# Neural-network predictions

We ran ML-r2SCAN+rVV10 on ZnNiP2S6 in P21/c and found that its hole effective mass is 2.24 mₑ.